The numbers that follow are not calculations or measurements: all are machine-learned estimates of what the specified method would give. Some random noise has been added.

The table lists the ML-predicted r2SCAN minimum segregation energy (interface minus semiconductor interior, at the most favourable site) for Ni at an interstitial site at the TiOs/Si(111) interface (remark: an idealized interface) as -1.6 eV.
Our ML-predicted HSE06 estimate of the binding energy (positive if they attract) (between neutral defects) for Mg on Ge's site next to vanadium on Ge's site in diamond-cubic Ge (Fd-3m) is about 1.5 eV.
For an extra Al atom between lattice sites in the interfacial region of TaC (rock salt)/Ge(110) (remark: an idealized interface), the best-site segregation energy at the ML-predicted r2SCAN level of theory is about -2.52 eV.
The ML-predicted r2SCAN number for the relaxed separation work (lower of the values for leaving the impurity on the film or on the substrate) of a layer of Ag(001) on a substrate of MoB2(10-14) with C at 4.3 atoms per nm² sandwiched between them (remark: not checked against measurements) is about 1.17 J m⁻².
We report the ML-predicted r2SCAN segregation energy (dopant energy at the best interface site minus that inside the semiconductor) for an interface between PdCoO2 (delafossite) and Si(111) containing the Pd_i defect (remark: an idealized interface) as about -0.7 eV.
What does ML-predicted HSE06 give for the pair binding energy (neutral defects, positive means attraction) of the Sn–Mg complex (Sn_La–Mg_La) in hexagonal La2O3 (No. 164)? 3.7 eV.
ML-predicted r2SCAN puts the impurity-modified work of separation for the interface between K(110) and rock salt-structured TaN(110) containing 2.50 ML of C (remark: not checked against measurements) at 1.4 J m⁻².
